Estimates for ideal, clean interfaces

[ML-estimated r2SCAN+rVV10] β-TeO3 (01-12)/antiperovskite potassium auride oxide (110) interface: work of separation = 1.7 J m⁻²
[ML-estimated r2SCAN+rVV10] α-Ti3SiC2 (10-12)/tetragonal magnesium hydride (110) interface (remark: this method failed a lab check: work of separation): work of separation = 1.68 J m⁻²
[ML-estimated r2SCAN+rVV10] hexagonal ruthenium (10-10)/orthorhombic Nb5B6 (010) interface: work of separation = 5.55 J m⁻²
[ML-estimated r2SCAN+rVV10] cubic PdCu3 (100)/spinel cobalt(II,III) oxide (100) interface (remark: this method failed a lab check: work of separation): work of separation = 2.63 J m⁻²
[ML-estimated r2SCAN+rVV10] cubic cobalt aluminide (100)/orthorhombic lanthanum yttrium oxide (100) interface (remark: this method failed a lab check: work of separation): work of separation = 2.35 J m⁻²
[ML-estimated r2SCAN+rVV10] fcc nickel (111)/cubic scandium trialuminide (100) interface: work of separation = 4.28 J m⁻²
[ML-estimated r2SCAN+rVV10] Im-3m V(111) on Pnma IrSi(010): work of separation = 4.74 J m⁻²
[ML-estimated r2SCAN+rVV10] hexagonal Pd2Ge (11-21)/orthorhombic beryllium silicon nitride (100) interface (remark: this method failed a lab check: work of separation): work of separation = 2.3 J m⁻²
[ML-estimated r2SCAN+rVV10] cubic sodium bromide (100)/chalcopyrite copper indium telluride (001) interface: work of separation = 0.13 J m⁻²
[ML-estimated r2SCAN+rVV10] hexagonal zirconium (10-10)/D03 LaMg3 (100) interface: work of separation = 2.29 J m⁻²
[ML-estimated r2SCAN+rVV10] rhombohedral trinickel diselenide (10-11)/rock-salt holmium arsenide (100) interface: work of separation = 1.61 J m⁻²
[ML-estimated r2SCAN+rVV10] R-3m YOF(0001) on Ibam Ba2ZnAs2(010): work of separation = 0.35 J m⁻²
[ML-estimated r2SCAN+rVV10] monoclinic yttrium tantalate (001)/α-CdP2 (100) interface: work of separation = 0.76 J m⁻²
[ML-estimated r2SCAN+rVV10] tetragonal dicobalt boride (211)/bcc molybdenum (110) interface: work of separation = 5.18 J m⁻²
[ML-estimated r2SCAN+rVV10] orthorhombic platinum digermanide (010)/cubic LaMg (110) interface: work of separation = 2.7 J m⁻²
[ML-estimated r2SCAN+rVV10] lithium fluoride (001) covered by rhodium (001) (remark: this method failed a lab check: a work of adhesion's change between two substrates): work of separation = 0.48 J m⁻²
[ML-estimated r2SCAN+rVV10] C2/m Nb6C5(11-1) on P63/mmc Mg(10-11): work of separation = 2.54 J m⁻²
[ML-estimated r2SCAN+rVV10] orthorhombic palladium monogermanide (111)/bcc niobium (110) interface: work of separation = 3.84 J m⁻²
[ML-estimated r2SCAN+rVV10] P42/mnm SnO2(100) on P42/mnm FeF2(001): work of separation = 1.26 J m⁻²
[ML-estimated r2SCAN+rVV10] cubic praseodymium nitride (100)/orthorhombic MgTe2O5 (001) interface: work of separation = 0.76 J m⁻²
[ML-estimated r2SCAN+rVV10] L12 VIr3 (110)/B2 TiRe (111) interface: work of separation = 6.47 J m⁻²
[ML-estimated r2SCAN+rVV10] fcc gold (111)/cubic LaNi2 (100) interface: work of separation = 2.89 J m⁻²
[ML-estimated r2SCAN+rVV10] tetragonal hafnium dihydride (112)/tetragonal pentavanadium trisilicide (100) interface: work of separation = 3.38 J m⁻²
[ML-estimated r2SCAN+rVV10] β′-TaRu (101)/layered antiperovskite Na4OI2 (001) interface (remark: this method failed a lab check: work of separation): work of separation = 0.7 J m⁻²
[ML-estimated r2SCAN+rVV10] hexagonal ruthenium (10-11)/rhombohedral boron (10-11) interface (remark: this method failed a lab check: work of separation): work of separation = 4.49 J m⁻²
[ML-estimated r2SCAN+rVV10] cubic vanadium dihydride (111)/trigonal zirconium ditelluride (0001) interface: work of separation = 0.55 J m⁻²
[ML-estimated r2SCAN+rVV10] cubic TmAu (100)/cubic ruthenium aluminide (111) interface: work of separation = 4.16 J m⁻²
[ML-estimated r2SCAN+rVV10] magnesium titanate (0001) covered by tantalum (110) (remark: this method failed a lab check: a work of adhesion's change between two substrates): work of separation = 1.85 J m⁻²
[ML-estimated r2SCAN+rVV10] orthorhombic Pt2Ge3 (100)/trigonal MgO2H2 (0001) interface (remark: this method failed a lab check: work of separation): work of separation = 0.42 J m⁻²
[ML-estimated r2SCAN+rVV10] tetragonal zirconium dihydride (101)/cubic indium phosphide (110) interface (remark: this method failed a lab check: work of separation): work of separation = 1.33 J m⁻²
[ML-estimated r2SCAN+rVV10] P63mc CuI(11-20) on R-3 SbI3(10-11): work of separation = 0.2 J m⁻²
[ML-estimated r2SCAN+rVV10] Fd-3m ZrW2(100) on P63/mmc MoS2(0001) (remark: this method failed a lab check: work of separation): work of separation = 1.69 J m⁻²